Rough figures, taken from calculations and perturbed at random

We ran approximate HSE06 on Zn replacing an Al atom paired with the Al vacancy in α-Al2O3 (remark: Zn_Al–v_Al(0) can rearrange into a lower defect; Zn_Al–v_Al can rearrange into a lower defect; v_Al can rearrange into a lower defect) and found that its binding energy (positive if they attract) (between neutral defects) is 0.95 eV.
We ran approximate HSE06 on In at a Si site next to an In atom occupying a Si site in diamond cubic Si and found that its binding energy (positive if they attract) (In_Si(0) + In_Si(0) → In_Si–In_Si(0)) is 1.23 eV.
When a vacancy on the sulfur site beside a missing sulfur atom in bulk 2H-MoS2 is calculated with approximate HSE06, the stabilization energy of the pair in v_S(0) + v_S(0) → v_S–v_S(0) is 0.11 eV.
We ran approximate HSE06 on the C_i defect with one S atom in place of a host C atom as its nearest neighbour in C in Fd-3m and found that its binding energy associated with S_C(+2) + C_i(0) → S_C–C_i(+2) is 1.21 eV.
We ran approximate HSE06 on a nearest-neighbor pair of In substituting for Ga and F replacing an O atom in monoclinic Ga2O3 and found that its binding energy with the Fermi level at mid-gap is -0.12 eV.
When the V_Ga defect as a nearest neighbour of W on the In sublattice in crystalline InGaZnO4, with Ga and Zn ordered in rows is calculated with approximate HSE06 (remark: W_In–v_Ga can rearrange into a lower defect; v_Ga can rearrange into a lower defect), the charge-conserving binding energy for W_In(+2) + v_Ga(-3) → W_In–v_Ga(-1) is 2.2 eV.
When a single La atom replacing Hf in the first coordination shell of the N-on-O substitution in polar orthorhombic HfO2 is calculated with approximate HSE06 (remark: La_Hf–N_O(+4) has rearranged away from the named sites; La_Hf–N_O(+4) may not be converged; the host may rearrange around La_Hf(+2); the host may rearrange around N_O(+7); N_O(+7) may not be converged), the pair binding energy for a Fermi level at the host's own trapped hole's level is 0.63 eV.
We ran approximate HSE06 on a vacancy of Te next to a vacancy of Te in zinc-blende CdTe and found that its energy gain upon v_Te(+2) + v_Te(+2) → v_Te–v_Te(+4) is -1.01 eV.